According to ML-r2SCAN meta-GGA, the (120) surface of Al8O7Cl8 (Pmm2) (from the bulk band edges) has an ionisation energy of 6.41 eV.